Predictions of a model fitted to DFT for real and hypothetical materials (not simulated directly):

We ran ML-r2SCAN+rVV10 on the perovskite CaSnO3 (010)/CaF2 (111) interface (remark: this method failed a lab check) and found that its work of separation is 1.05 J m-2.
When LiBC (Cmce) is calculated with ML-r2SCAN, without spin-orbit coupling, over all directions, the average electron effective mass is 0.38 mₑ.
When sodium strontium indium iodide (NaSr2InI6) (No. 146) is calculated with ML-r2SCAN+rVV10, the E_f is -1.52 eV per atom.
When LaGaO3 (001) covered by TbNiSb (110) is calculated with ML-r2SCAN+rVV10 with HSE06 band edges (remark: 4f levels left out), the valence band offset (TbNiSb relative to LaGaO3) is 3.79 eV.
When LaIr2Zn4 (P42/mnm) is calculated with ML-r2SCAN meta-GGA, the bulk elastic modulus is 124 GPa.
When Al4B8O21Tl6 (No. 2) (300 K) is calculated with ML-r2SCAN meta-GGA, the phonon thermal conductivity of the isotopically pure crystal is 0.75 W m⁻¹ K⁻¹.
We ran ML-r2SCAN+rVV10 on GeSc2Te4 (No. 12) (remark: without LO-TO splitting) and found that its highest Γ-point phonon frequency is 245 cm^-1.
We ran ML-r2SCAN+rVV10 on Zn(0001) on ZnF2(110) (rutile structure) (remark: this method failed a lab check) and found that its work of separation is 0.44 J m-2.